Values estimated by a neural network for materials that may not exist (not first-principles results).

* amorphous Sb43Ge15Te42: ML-r²SCAN+rVV10 (remark: a learned potential made the glass) ΔEf 0.07 eV per atom
* amorphous Ag38Sb15Si8Se39: ML-r²SCAN+rVV10 (remark: a learned potential made the glass) ΔEf -0.12 eV per atom
* glassy Ga–Ca–Zn–W (51 at.% Ga, 22 at.% Ca, 16 at.% Zn and 11 at.% W): ML-r2SCAN (remark: a learned potential made the glass) ΔEf -0.05 eV per atom
* glassy Ti–Cu–B (42 at.% Ti, 42 at.% Cu and 16 at.% B): ML-r2SCAN (remark: a learned potential made the glass) ΔEf -0.12 eV per atom
* SiC glass (atomic ratio Si:C = 56:44, ρ = 1.738 g/cm³): ML-r²SCAN+rVV10 (remark: a learned potential made the glass) ΔEf 0.40 eV per atom
* BaHfSiNbOx glass (Ba:Hf:Si:Nb = 59:18:16:7): ML-r²SCAN+rVV10 (remark: a learned potential made the glass) ΔEf -3.30 eV per atom
* amorphous Si46Al38Ge16 oxynitride with 50% N: ML-r²SCAN+rVV10 (remark: a learned potential made the glass) ΔEf -1.88 eV per atom
* Ga–As–Te glass (32 at.% Ga, 49 at.% As and 19 at.% Te): ML-r²SCAN+rVV10 (remark: a learned potential made the glass) ΔEf -0.14 eV per atom
* BSiOx glass (B:Si = 73:27): ML-r²SCAN+rVV10 (remark: a learned potential made the glass) ΔEf -2.65 eV per atom
* La-Y-O-N glass (cation ratio La:Y = 65:35, N/(N+O) = 0.26): ML-r²SCAN+rVV10 (remark: a learned potential made the glass) ΔEf -3.04 eV per atom
* C–N glass (62 at.% C and 38 at.% N, ρ = 2.563 g/cm³): ML-r²SCAN+rVV10 (remark: a learned potential made the glass) ΔEf -0.02 eV per atom
* MgZrLaOx glass (Mg:Zr:La = 49:27:24): ML-r²SCAN+rVV10 (remark: a learned potential made the glass) ΔEf -3.34 eV per atom
* amorphous Zn65N21Si14 at 2.698 g/cm³: ML-r²SCAN+rVV10 (remark: a learned potential made the glass) ΔEf -0.01 eV per atom
* glassy Zn–Ti–Mg (69 at.% Zn, 25 at.% Ti and 6 at.% Mg): ML-r2SCAN (remark: a learned potential made the glass) ΔEf -0.04 eV per atom
* Ge–Sb–Te–S glass (18 at.% Ge, 12 at.% Sb, 12 at.% Te and 58 at.% S): ML-r²SCAN+rVV10 (remark: a learned potential made the glass) ΔEf -0.18 eV per atom
* amorphous Al35Si26Ca24Co15 oxide: ML-r²SCAN+rVV10 (remark: a learned potential made the glass) ΔEf -3.04 eV per atom